Estimates for ideal, clean interfaces

We ran ML-estimated r²SCAN+rVV10 on Mg3Sb2(0001) with a KLaTe2(0001) overlayer and found that its work of separation is 0.7 J/m². We ran ML-estimated r²SCAN+rVV10 on Fm-3m Cu(100) on Cmcm InBr(110) (remark: this method failed a lab check: work of separation) and found that its work of separation is 0.93 J/m². We ran ML-estimated r²SCAN+rVV10 on monoclinic MoTe2(001) with an A15 W(111) overlayer and found that its work of separation is 2.39 J/m². We ran ML-estimated r²SCAN+rVV10 on Pm-3m FeCo(110) on Cmcm ScSi(010) and found that its work of separation is 2.8 J/m². We ran ML-estimated r²SCAN+rVV10 on InSb(100) with a PaIr3(100) overlayer (remark: this method failed a lab check: work of separation) and found that its work of separation is 3.32 J/m². We ran ML-estimated r²SCAN+rVV10 on CdSnP2(101) with a BaAg5(10-10) overlayer (remark: this method failed a lab check: work of separation) and found that its work of separation is 1.58 J/m². When CaZn2As2(0001) with a Sn(110) overlayer is calculated with ML-estimated r²SCAN+rVV10 (remark: this method failed a lab check: work of separation), the work of separation is 0.74 J/m². When AgBr(100) with a Ca3BiN(110) overlayer is calculated with ML-estimated r²SCAN+rVV10, the work of separation is 1.32 J/m². We ran ML-estimated r²SCAN+rVV10 on BaO(100) with a PrBr3(10-11) overlayer and found that its work of separation is 0.26 J/m². When Ni(111) with a Ta2Ni(110) overlayer is calculated with ML-estimated r²SCAN+rVV10, the work of separation is 5.36 J/m². We ran ML-estimated r²SCAN+rVV10 on Fm-3m Cu(100) on I4/m Nb5Se4(110) and found that its work of separation is 1.69 J/m². When Fm-3m Ag(110) on Fm-3m SrSe(100) is calculated with ML-estimated r²SCAN+rVV10 (remark: this method failed a lab check: work of separation), the work of separation is 0.74 J/m². When AgLaOS(102) with a LaSF(001) overlayer is calculated with ML-estimated r²SCAN+rVV10, the work of separation is 1.23 J/m². When the wurtzite-structured BeO(11−20)–Cu3Au(111) interface is calculated with ML-estimated r²SCAN+rVV10 (remark: this method failed a lab check: a work of adhesion's change between two substrates), the work of separation is 0.68 J/m². When P63/mmc Ru(10-10) on I-42m Cu2HgSiTe4(001) is calculated with ML-estimated r²SCAN+rVV10 (remark: this method failed a lab check: work of separation), the work of separation is 2.24 J/m². When P63/mmc La(0001) on Fm-3m Al(111) is calculated with ML-estimated r²SCAN+rVV10, the work of separation is 2.21 J/m².